Values estimated by a neural network

We ran ML-HSE06 + spin-orbit coupling on the junction between AlSb0.75As0.25 and Ga0.125In0.875As, pseudomorphic on GaSb(001) (remark: this method failed a lab check) and found that its conduction band lineup (In0.875Ga0.125As measured from AlAs0.25Sb0.75) is -1.24 eV.